Estimates, from a fitted model

# ML-estimated high-frequency relative permittivity; ML-estimated volume per atom [Å³]; ML-estimated static dielectric constant
K4In3Re2Cl21: 3.0, 28, 6.3
SeF4: 2.4, 15.7, 7.0
Sb3N5 (Imm2): 8, 14.8, 20.7
La4SeS7: 7.3, 24, 17.0
TbGaO3 (Pnma): 4.0, 11.2, 17.6
Fe4NiO6: 5.9, 10.1, 17.8
Al0.6In0.4N: 4.9, 12.2, 10.3
BaLi2I2Br2: 3.5, 32, 8.5
As2S (Pa-3): 8, 25, 12.5
manganese(I) chloride (MnCl): 4.5, 21, 8.1
Pb1.83Mg0.86Nb1.14O6.39: 5.5, 13.0, 59
Al0.64In0.13Ga0.2208B0.0092N: 4.6, 11.2, 10.2
Rb4Pb5C6Se6O12: 4.5, 20, 16.7
Ag0.4Cu0.6I: 4.6, 30, 6.7
Hg0.6Bi0.4O1.968: 6.1, 14.4, 14.6
Mg0.9Zn0.1As2: 9, 24, 14.2
K2BTe2: 4.3, 34, 7.6
CaFePO5 (P21/c): 3.5, 11.6, 12.7
BaCr2Pd2Se8: 11, 23, 15.8
AlNiSe2: 10, 20, 12.8
Ca2TiO4: 4.4, 12.3, 39.6
Li2TlCl3: 3.3, 23, 20.0
Pr2SiO5: 3.6, 14.4, 13.6
Si3P4: 11, 19.0, 13.4
Cs3Ta2Ag3Te8: 6.0, 37, 8.5
KTaSiO5: 3.3, 14.0, 23.8
Bi2S2Te: 20, 28, 92
BaZrV2O8: 3.7, 16.0, 15.9
Cs5PdI9: 4.1, 49, 6.5
LaYS3: 6.7, 24, 19.9
Tl3HgBr3Cl2: 4.7, 31, 27.8
MnCr2Se4: 9, 21, 12.5